Approximate values from a learned model.

## Fm-3m Cu(100) on Fm-3m CaSe(100)
ML-r2SCAN+rVV10 results
remark: this method failed a lab check
interfacial work of separation: 1.00 J m-2